Estimated by a model fitted to DFT

According to ML-r²SCAN+rVV10, Sn(110) covered by FePt(001) has a work of separation of 3 J/m^2.

At the ML-r²SCAN+rVV10 level, CsICl2(01-12) covered by tetragonal ZrO2(101) shows a work of separation of 0.4 J/m^2.

At the ML-r²SCAN+rVV10 level, CoGa3(111) covered by Zr2InN(0001) shows a work of separation of 3.6 J/m^2.

At the ML-r²SCAN+rVV10 level, Cu6Sn5(001) covered by SrNbO3(010) shows a work of separation of 1.7 J/m^2.

According to ML-r²SCAN+rVV10, P-6m2 WC(10-10) on Pnma YAlO3(100) (remark: this method failed a lab check: work of separation) has a work of separation of 1.3 J/m^2.

At the ML-r²SCAN+rVV10 level, Pmmn RuB2(001) on Pm-3m ScPt3(111) shows a work of separation of 3.7 J/m^2.

At the ML-r²SCAN+rVV10 level, NaTmS2(10-14) covered by Hf3Si2(100) (remark: this method failed a lab check: work of separation) shows a work of separation of 1.7 J/m^2.

According to ML-r²SCAN+rVV10, Ce(001) on YTaO4(−111) (M′-fergusonite structure) (remark: this method failed a lab check: a work of adhesion's change between two substrates) has a work of separation of 1.5 J/m^2.

According to ML-r²SCAN+rVV10, KBr(100) covered by Ta2C(0001) (remark: this method failed a lab check: work of separation) has a work of separation of 0.4 J/m^2.

At the ML-r²SCAN+rVV10 level, YNiSb(110) covered by SnSe(100) [Pnma] shows a work of separation of 1.1 J/m^2.

At the ML-r²SCAN+rVV10 level, Pt3Sn(111) in contact with YPO4(100) (remark: this method failed a lab check: a work of adhesion's change between two substrates) shows a work of separation of 0.7 J/m^2.

According to ML-r²SCAN+rVV10, Mg3Nb6O11(0001) covered by Y2C(0001) (remark: this method failed a lab check: work of separation) has a work of separation of 1.1 J/m^2.

According to ML-r²SCAN+rVV10, Ca4As2O(101) covered by Na(110) (remark: this method failed a lab check: work of separation) has a work of separation of 0.6 J/m^2.

According to ML-r²SCAN+rVV10, Pnma HfSi(110) on Pca21 ZrO2(100) (remark: this method failed a lab check: work of separation) has a work of separation of 1.5 J/m^2.

At the ML-r²SCAN+rVV10 level, Fm-3m LuS(100) on I4/mcm Hf2Si(211) shows a work of separation of 1.8 J/m^2.

At the ML-r²SCAN+rVV10 level, LaSeF(10-12) covered by CoGa(110) (remark: this method failed a lab check: work of separation) shows a work of separation of 1.2 J/m^2.

At the ML-r²SCAN+rVV10 level, Pnma CuSbS2(001) on I-42m Ag2ZnSnS4(001) shows a work of separation of 0.6 J/m^2.

At the ML-r²SCAN+rVV10 level, Ba(110) in contact with AlN(11−20) (remark: this method failed its lab check) shows a work of separation of 1.2 J/m^2.

According to ML-r²SCAN+rVV10, Ge(111) covered by Mo(111) (remark: this method failed a lab check: work of separation) has a work of separation of 3.4 J/m^2.

At the ML-r²SCAN+rVV10 level, P63/mmc Zr(0001) on P42/mnm MoO2(101) shows a work of separation of 4.4 J/m^2.

At the ML-r²SCAN+rVV10 level, Ti3Al(10-10) covered by Hf(0001) shows a work of separation of 4.1 J/m^2.

At the ML-r²SCAN+rVV10 level, Ta6S(001) covered by Cr3C2(001) shows a work of separation of 4.7 J/m^2.

According to ML-r²SCAN+rVV10, Nb2B3(111) covered by Be(0001) has a work of separation of 3.3 J/m^2.

According to ML-r²SCAN+rVV10, CuCrO2(1-102) covered by MgO(100) has a work of separation of 1.7 J/m^2.

At the ML-r²SCAN+rVV10 level, P-6m2 LiPd(10-10) on P4/nmm LaOCl(001) (remark: this method failed a lab check: work of separation) shows a work of separation of 0.7 J/m^2.

At the ML-r²SCAN+rVV10 level, TiRu(111) covered by Li(110) shows a work of separation of 2.6 J/m^2.

At the ML-r²SCAN+rVV10 level, Ni(111) in contact with RhSi(001) (remark: this method has passed no lab check, and failed one on pairs that react) shows a work of separation of 3.6 J/m^2.

According to ML-r²SCAN+rVV10, RbTmO2(10-14) covered by Ni3Si(110) (remark: this method failed a lab check: work of separation) has a work of separation of 1.8 J/m^2.

According to ML-r²SCAN+rVV10, Ca2Si(011) covered by Sr3SnO(100) (remark: this method failed a lab check: work of separation) has a work of separation of 1.1 J/m^2.

At the ML-r²SCAN+rVV10 level, WS2(0001) covered by LiTl(111) (remark: this method failed a lab check: work of separation) shows a work of separation of 0.7 J/m^2.

At the ML-r²SCAN+rVV10 level, CuBSe2(110) covered by BaAg5(10-10) (remark: this method failed a lab check: work of separation) shows a work of separation of 1 J/m^2.

According to ML-r²SCAN+rVV10, UO3(100) covered by SrSnO3(010) has a work of separation of 1.4 J/m^2.